Estimates for ideal, clean interfaces

## LiCl(110) covered by Rh(111)
estimated r2SCAN+rVV10 results
remark: this method failed a lab check: a work of adhesion's change between two substrates
interfacial work of separation: 0.66 J/m²

## P4mm PbTiO3(100) on Pnma BiCuS2(001)
estimated r2SCAN+rVV10 results
interfacial work of separation: 0.6 J/m²

## hexagonal AuSn(10-11) grown on monoclinic Sc2Si2O7(010)
estimated r2SCAN+rVV10 results
remark: this method failed a lab check: work of separation
interfacial work of separation: 0.91 J/m²

## NiSi2(111) covered by Cu3Au(111)
estimated r2SCAN+rVV10 results
remark: this method has passed no lab check, and failed one on pairs that react
interfacial work of separation: 2.59 J/m²

## cubic CsH(100) grown on ferroelectric orthorhombic HfO2(100)
estimated r2SCAN+rVV10 results
interfacial work of separation: 0.7 J/m²

## orthorhombic PtSi(100) grown on hexagonal Ti2InN(0001)
estimated r2SCAN+rVV10 results
interfacial work of separation: 4.45 J/m²

## α-Ti3AlC2(0001) grown on grossite CaAl4O7(100)
estimated r2SCAN+rVV10 results
remark: this method failed a lab check: work of separation
interfacial work of separation: 2.28 J/m²

## orthorhombic Pd7Se4(100) grown on orthorhombic NiSi(001)
estimated r2SCAN+rVV10 results
interfacial work of separation: 3.09 J/m²

## cubic Li2Te(111) grown on cubic SrTiO3(110)
estimated r2SCAN+rVV10 results
interfacial work of separation: 0.65 J/m²

## fcc Th(100) grown on cubic ScSb(100)
estimated r2SCAN+rVV10 results
interfacial work of separation: 1.6 J/m²

## Hf(0001) on MoSi2(001) (molybdenum disilicide structure)
estimated r2SCAN+rVV10 results
remark: this method has passed no lab check, and failed one on pairs that react
interfacial work of separation: 4.25 J/m²

## cubic LiBr(100) grown on cubic GaSb(100)
estimated r2SCAN+rVV10 results
interfacial work of separation: 0.24 J/m²

## P63/mmc Be(0001) on Pm-3m HfIr3(100)
estimated r2SCAN+rVV10 results
interfacial work of separation: 5.39 J/m²

## bcc Li(100) grown on fluorite-type NiSi2(110)
estimated r2SCAN+rVV10 results
interfacial work of separation: 1.93 J/m²

## α-MoB(001) grown on hexagonal GaN(10-10)
estimated r2SCAN+rVV10 results
remark: this method failed a lab check: work of separation
interfacial work of separation: 2.18 J/m²

## cubic LaNi2(111) grown on cubic Fe4N(100)
estimated r2SCAN+rVV10 results
interfacial work of separation: 2.93 J/m²